CdTe(001) covered by YAg; ML-r2SCAN with HSE06 band edges (remark: this method failed a lab check); n-type barrier height 0.04 eV
Al0.25Ga0.75P/In0.375Al0.625P on a (001) GaAs substrate; ML-HSE06 with spin–orbit coupling (remark: this method failed a lab check); conduction band offset E_c(In0.375Al0.625P) − E_c(Al0.25Ga0.75P) 0.05 eV
R-3m NaTmS2(10-14) on I-42d AgInTe2(110); ML-r2SCAN+rVV10 (remark: this method failed a lab check); work of separation (WoS) 0.37 J/m^2
C8H20BiCuI5N in P-1, #2; ML-r2SCAN+rVV10; m_h* 9.0 m_0
B-terminated aluminium diboride-type AlB2(10−14) with a Fe(110) overlayer; ML-r2SCAN+rVV10 (remark: this method failed a lab check); interfacial cleavage energy 3.76 J/m^2
K3Li3P2 in R-3m; ML-HSEsol; high-frequency relative permittivity 4.82
La3Bi2Zn in Immm, #71; ML-r2SCAN+rVV10; G-modulus 26.1 GPa
CuB2O(OH)6·2H2O in P-1, #2, V_H^{0} defect, hydrogen chemical potential at its upper limit; ML-r2SCAN+rVV10; formation enthalpy 2.27 eV
SrPt3Si2 in P6/mmm; ML-r2SCAN; predicted bandgap energy 0.00 eV
CoIr3Si2 in Pmc21; ML-r2SCAN; predicted bandgap energy 0.00 eV
rock salt-type CaO(001) with a Pt3Sn(111) overlayer; ML-r2SCAN+rVV10 with HSE06 band edges; n-type barrier height 3.01 eV
a-CoSiP (atomic ratio Co:Si:P = 85:8:7); ML-r2SCAN (remark: a learned potential made the glass); energy of formation ΔE_f -0.02 eV atom⁻¹